Machine-learning estimates, not calculations

{"compound": "cubic MgAu(111) on top of cubic Cs₂GeF₆(111)", "method": "estimated r2SCAN+rVV10", "remark": "this method failed a lab check: work of separation", "work of interfacial separation [J m-2]": 0.3}
{"compound": "orthorhombic CaAg(111) on top of hexagonal Cd(101̄0)", "method": "estimated r2SCAN+rVV10", "work of interfacial separation [J m-2]": 1.57}
{"compound": "β′-TaRu(101) on top of chalcopyrite CuInTe₂(103)", "method": "estimated r2SCAN+rVV10", "remark": "this method failed a lab check: work of separation", "work of interfacial separation [J m-2]": 2.22}
{"compound": "bcc Nb(111) on top of cubic BaO(100)", "method": "estimated r2SCAN+rVV10", "remark": "this method failed a lab check: work of separation", "work of interfacial separation [J m-2]": 1.83}
{"compound": "hexagonal Be(0001) on top of cubic ZnGa₂O₄(111)", "method": "estimated r2SCAN+rVV10", "remark": "this method failed a lab check: work of separation", "work of interfacial separation [J m-2]": 2.53}
{"compound": "P63/mmc Pt2Si3(0001) on P63/mcm Hf5Al3N(0001)", "method": "estimated r2SCAN+rVV10", "work of interfacial separation [J m-2]": 3.33}
{"compound": "CrB-type TaB(111) on top of cubic ZrRu(110)", "method": "estimated r2SCAN+rVV10", "work of interfacial separation [J m-2]": 4.87}
{"compound": "CuPd(110) on NbC(110) (rock salt structure)", "method": "estimated r2SCAN+rVV10", "remark": "this method has passed no lab check, and failed one on pairs that react", "work of separation (WoS) [J m-2]": 3.68}
{"compound": "Rh(001) on LaPO4(001) (monazite structure)", "method": "estimated r2SCAN+rVV10", "remark": "this method failed a lab check: a work of adhesion's change between two substrates", "work of separation (WoS) [J m-2]": 1.02}
{"compound": "bcc V(100) on top of rhombohedral KErS₂(101̄1)", "method": "estimated r2SCAN+rVV10", "remark": "this method failed a lab check: work of separation", "work of interfacial separation [J m-2]": 1.33}
{"compound": "cubic Cs₂SnCl₆(111) on top of hexagonal ZnS(0001)B", "method": "estimated r2SCAN+rVV10", "work of interfacial separation [J m-2]": 0.28}
{"compound": "R32 Ni3S2(10-11) on Pm-3m HoMg(100)", "method": "estimated r2SCAN+rVV10", "work of interfacial separation [J m-2]": 2.98}
{"compound": "I41/amd Sn(110) on Pm-3m TmTl(110)", "method": "estimated r2SCAN+rVV10", "work of interfacial separation [J m-2]": 1.7}
{"compound": "hexagonal Hf(101̄0) on top of 4H-CdBr₂(0001)", "method": "estimated r2SCAN+rVV10", "remark": "this method failed a lab check: work of separation", "work of interfacial separation [J m-2]": 0.73}
{"compound": "trigonal Ni₂In₃(0001) on top of γ′-Cu₃Al(100)", "method": "estimated r2SCAN+rVV10", "work of interfacial separation [J m-2]": 2.13}
{"compound": "orthorhombic Cu₃Ge(001) on top of orthorhombic LiB₃O₅(210)", "method": "estimated r2SCAN+rVV10", "remark": "this method failed a lab check: work of separation", "work of interfacial separation [J m-2]": 0.5}
{"compound": "zircon-type CaCrO₄(100) on top of wurtz-stannite Cu₂ZnSiS₄(010)", "method": "estimated r2SCAN+rVV10", "work of interfacial separation [J m-2]": 0.7}
{"compound": "Ti(0001) in contact with KCl(110)", "method": "estimated r2SCAN+rVV10", "remark": "this method failed a lab check: a work of adhesion's change between two substrates", "work of separation (WoS) [J m-2]": 0.75}
{"compound": "P-3m1 SrZn2P2(10-11) on Pnma Sr2Ge(001)", "method": "estimated r2SCAN+rVV10", "work of interfacial separation [J m-2]": 0.78}
{"compound": "P63/m Nb3Se4(10-10) on Cmcm BaPd(010)", "method": "estimated r2SCAN+rVV10", "work of interfacial separation [J m-2]": 1.02}
{"compound": "tetragonal Nb₅Se₄(100) on top of cubic In₂O₃(100)", "method": "estimated r2SCAN+rVV10", "remark": "this method failed a lab check: work of separation", "work of interfacial separation [J m-2]": 1.36}
{"compound": "monoclinic LaTaO₄(100) on top of hexagonal LiO(112̄0)", "method": "estimated r2SCAN+rVV10", "work of interfacial separation [J m-2]": 1.54}
{"compound": "Pnma CoB(210) on Fm-3m Na2S(111)", "method": "estimated r2SCAN+rVV10", "remark": "this method failed a lab check: work of separation", "work of interfacial separation [J m-2]": 0.66}
{"compound": "α-Ti₃AlC₂(0001) on top of tetragonal BAsO₄(100)", "method": "estimated r2SCAN+rVV10", "remark": "this method failed a lab check: work of separation", "work of interfacial separation [J m-2]": 4.49}